Learned estimates of DFT results for possibly hypothetical materials (not simulated directly):

ML-r2SCAN+rVV10 run on Al3Sc (111)/YVO4 (110) (remark: this method failed a lab check) finished: interfacial work of separation = 1.08 J/m^2
ML-r2SCAN+rVV10 run on Co (0001)/Ni2B (112) (remark: this method failed a lab check) finished: interfacial work of separation = 4.27 J/m^2
ML-r2SCAN+rVV10 run on Pd (111)/LiF (001) (remark: this method failed a lab check) finished: interfacial work of separation = 0.48 J/m^2
ML-r2SCAN+rVV10 run on Ta (110)/Nb2C (01−11) (remark: this method failed a lab check) finished: interfacial work of separation = 4.53 J/m^2
ML-r2SCAN+rVV10 run on Cu (001)/LaOCl (001) (remark: this method failed a lab check) finished: interfacial work of separation = 0.49 J/m^2
ML-r2SCAN+rVV10 run on AgMg (110)/N-ended ε-TaN-structured TaN (11−21) (remark: this method failed a lab check) finished: interfacial work of separation = 1.95 J/m^2
ML-r2SCAN+rVV10 run on NiAl(110) on TiO2(101) (rutile structure) (remark: this method failed a lab check) finished: interfacial work of separation = 1.20 J/m^2
ML-r2SCAN+rVV10 run on TiAl (101)/W-ended WC (0001) (remark: this method failed a lab check) finished: interfacial work of separation = 4.58 J/m^2
ML-r2SCAN+rVV10 run on Cu3Au(111) on Al-ended Ta2AlC(0001) (211 MAX structure) (remark: this method failed a lab check) finished: interfacial work of separation = 3.38 J/m^2
ML-r2SCAN+rVV10 run on NiAl (110)/CaCO3 (10−14) (remark: this method failed a lab check) finished: interfacial work of separation = 0.60 J/m^2
ML-r2SCAN+rVV10 run on Os(0001) on Nb2O5(100) (B-type pentoxide structure) (remark: this method failed a lab check) finished: interfacial work of separation = 1.46 J/m^2
ML-r2SCAN+rVV10 run on Ni (001)/Ti-ended TiB2 (0001) (remark: this method failed a lab check) finished: interfacial work of separation = 5.72 J/m^2